Machine-learning estimates, not calculations

## LaMg<sub>2</sub>(100) [Fd-3m]/TmIn<sub>3</sub>(100) [Pm-3m] stack
ML-r2SCAN+rVV10 results
ideal work of separation (W<sub>sep</sub>): 2.1 J/m^2

## Ni(001)/Mo<sub>5</sub>Si<sub>3</sub>(101) stack
ML-r2SCAN+rVV10 results
remark: this method has passed no lab check, and failed one on pairs that react
separation work: 4.5 J/m^2

## Imm2 Cu2GeTe3(010) on Fm-3m Rb2O(110)
ML-r2SCAN+rVV10 results
remark: this method failed a lab check: work of separation
ideal work of separation (W<sub>sep</sub>): 1 J/m^2

## Ta<sub>2</sub>Se<sub>3</sub>(10-1) [P2<sub>1</sub>/m]/Be(0001) [P6<sub>3</sub>/mmc] stack
ML-r2SCAN+rVV10 results
ideal work of separation (W<sub>sep</sub>): 0.4 J/m^2

## ZrSiSe(001) [P4/nmm]/SiO<sub>2</sub>(001) [I-42d] stack
ML-r2SCAN+rVV10 results
remark: this method failed a lab check: work of separation
ideal work of separation (W<sub>sep</sub>): 0.9 J/m^2

## MgB<sub>2</sub>(0001) [P6/mmm]/NbIr(110) [P4/mmm] stack
ML-r2SCAN+rVV10 results
ideal work of separation (W<sub>sep</sub>): 5.6 J/m^2

## CoGa(111) [Pm-3m]/RbHoS<sub>2</sub>(0001) [R-3m] stack
ML-r2SCAN+rVV10 results
remark: this method failed a lab check: work of separation
ideal work of separation (W<sub>sep</sub>): 0.4 J/m^2

## Ru(0001) [P6<sub>3</sub>/mmc]/NbRu(111) [P4/mmm] stack
ML-r2SCAN+rVV10 results
ideal work of separation (W<sub>sep</sub>): 4.9 J/m^2